Estimates from a network trained on simulations for known or invented materials (not first-principles results)

GdPt4In (F-43m) | ML-r2SCAN | volume scaling exponent of the magnetic moment: 0.01
Ta3MnV6Ge2N6 (R-3m) | ML-r2SCAN | volume scaling exponent of the magnetic moment: 1.66
Cs4Cu2O (Fd-3m) | ML-r2SCAN | volume scaling exponent of the magnetic moment: -0.04
Pr3Er3CoSi6 (C2/m) | ML-r2SCAN (remark: 4f moments left out) | volume scaling exponent of the magnetic moment: 2.71
Al12V10Ni6Se19 (R-3m) | ML-r2SCAN | volume scaling exponent of the magnetic moment: 0.75
MnMgP2O7 (C2) | ML-r2SCAN | volume scaling exponent of the magnetic moment: 0.03
Ca2CoCuN (P4/mmm) | ML-r2SCAN | volume scaling exponent of the magnetic moment: 1.33
Mn2GaVO6 (R3) | ML-r2SCAN+U | volume scaling exponent of the magnetic moment: 0.13
Cu3ZnCr4O12 (Im-3) | ML-r2SCAN+U | volume scaling exponent of the magnetic moment: 0.80
Sr2InIrO6 (P-3m1) | ML-r2SCAN | volume scaling exponent of the magnetic moment: 0.17
TaRu6As4 (P-6m2) | ML-r2SCAN | volume scaling exponent of the magnetic moment: 4.46
EuSc2MoO6 (P1) | ML-r2SCAN+U | volume scaling exponent of the magnetic moment: 0.14
AuMnLiTe3 (Cm) | ML-r2SCAN+rVV10 | volume scaling exponent of the magnetic moment: 0.25
Mn2Fe4Pd2Pt27Au (Pmmm) | ML-r2SCAN | volume scaling exponent of the magnetic moment: 0.48
NiAs (Pnma) | ML-r2SCAN | volume scaling exponent of the magnetic moment: 4.60
Y10Ti4Al4CoOs (I4/mmm) | ML-r2SCAN | volume scaling exponent of the magnetic moment: 1.69
NiInPd2 (Cm) | ML-r2SCAN | volume scaling exponent of the magnetic moment: 2.12
DyMnB4 (Pbam) | ML-r2SCAN (remark: 4f moments left out) | volume scaling exponent of the magnetic moment: 2.87
Sc5MoPt4 (P4/mmm) | ML-r2SCAN | volume scaling exponent of the magnetic moment: 5.86
Sc4Ta4FePt6W3 (I-42m) | ML-r2SCAN | volume scaling exponent of the magnetic moment: 1.86
CuNi3Ag8F20 (Cc) | ML-r2SCAN | volume scaling exponent of the magnetic moment: 0.08
V6FeNiMo3RhW (I-4m2) | ML-r2SCAN | volume scaling exponent of the magnetic moment: 3.16
Ba4Y2MoWO12 (P2_12_12_1) | ML-r2SCAN+U | volume scaling exponent of the magnetic moment: 0.22
Zn3Fe2TiO8 (Ama2) | ML-r2SCAN+U | volume scaling exponent of the magnetic moment: 0.07